Estimates, from a fitted model

For each compound: ML-estimated ε_0; ML-estimated volume modulus [GPa]
NaGaSe2O8 = 7.7 39.8
FeInF6 = 7.1 19.0
NbTiSmO6 = 33.5 145
SeI4 = 7.6 9.8
SnHfO4 (Pbcn) = 15.7 201
Ta2Sc2Ca2Ba3O13 = 29.3 146
Ba2NbAlNd0.0252Sm0.0108O6.05 = 23.7 160
SrH2N2O7 = 5.5 30.7
Ti3SnK2O9 = 37.7 109
La2Li0.33Cu0.67O4 (I4/mmm) = 23.7 126
Ag1.692Cu0.108Se (Fm-3m) = 18.5 59
BaAu2S4O16 = 5.4 18.7
CoAlSiO5H (P2_1/c) = 7.8 132
Rb2Co2S3 (Pnma) = 8.2 27.8
Ba1.8Sr0.2InNbLa0.036O6.054 (Fm-3m) = 30.8 147
VLuSe4 (I4_1/amd) = 13.8 52
AuNa3O3 = 7.7 46.9
Fe2CuP3.8Ta0.2O14 = 9.0 77
W(BrO)2 = 10.3 27.9
NdTiTaO5.88S0.12 = 43.4 145
SrZrB2O6 = 11.6 105
PbSn0.6Ti0.4O3 = 690 109
Co5P4I3O23 = 7.8 56
Ir2K4OCl10 = 7.4 17.2
Ge0.15O2Si0.85 = 4.98 45.5
Ca3.95Pb0.05NdB3O10 = 11.2 104
As6Sn2Se17 = 19.6 18.5
Ga3B2Br3O6 = 5.2 32.2
Ga2La2SrO7 = 24.8 143
PbV4Rb2O12 = 13.6 40.8
CuCr3Sc3F20 = 6.1 30.6
CoHoS3 = 17.4 87